To the reader: each result here is what a machine-learned model estimates the named functional would give, not a calculation or measurement. Some random noise has been added.

ML-estimated HSE E<sub>bind</sub> (positive = bound) for neutral pair from neutral constituents for the As–Al complex (As<sub>Hf</sub>–Al<sub>Hf</sub>) in zircon-type hafnium orthosilicate: about 4.7 eV.
Question: For the Co_i–Mn_i pair in zinc-blende gallium phosphide (No. 216), what is the binding energy E_b (neutral pair from neutral constituents, isolated defects minus complex) in ML-estimated HSE? Answer: 1.38 eV.
Within ML-estimated r²SCAN, the dopant segregation energy (best interface site relative to the semiconductor interior, negative if the interface is preferred) for a single Bi atom replacing Si at the interface of SiGe(110) with an overlayer of YGa6 (remark: an idealized interface) comes to -0.81 eV.
For the pair binding energy (neutral charge states, negative if unbound) for a pair of adjacent defects in single-layer MoS2 comprising one C atom adsorbed on the sheet and C at a site normally held by Mo, the ML-estimated HSE value is 3.1 eV.
In the case of the Ru(0001)/TaN(001) (rock salt structure) interface after the addition of Cr at 2.1 atoms per nm² (remark: not checked against measurements), the relaxed work of adhesion from ML-estimated r²SCAN is 3.8 J m⁻².
For the incremental interstitial binding energy for the complex formed when C at an interstitial site joins a vacancy whose nearest neighbours include four P in Si-I (remark: all defects neutral), the ML-estimated HSE value is 0.5 eV.
Q: What is the ML-estimated HSE binding energy Eb for neutral pair from neutral constituents (> 0 is attractive) for the Cl–N complex (Cl_Ge–N_i) in Ge? A: about 2.6 eV.
Note on substitutional Te at the boundary between SiGe(110) and a film of Hf5Ge3 (remark: an idealized interface): dopant segregation energy (best interface site relative to the semiconductor interior, negative if the interface is preferred) with ML-estimated r²SCAN is -1.56 eV.
Checked the ML-estimated r²SCAN interface segregation energy (referenced to the dopant inside the semiconductor, negative if the best interface site attracts it) for a single H interstitial where Be meets Si(110) (remark: an idealized interface) and got -1.07 eV.
For the pair binding energy (isolated defects minus complex) for neutral pair from neutral constituents for a Se substitutional on O adjacent to Cu at an interstitial site in monoclinic HfO2, the ML-estimated HSE value is 0.3 eV.
When Sb_In–Li_In in bixbyite indium oxide (#206) is treated with ML-estimated HSE, the binding energy (energy released on pairing) for neutral pair from neutral constituents is 4.1 eV.
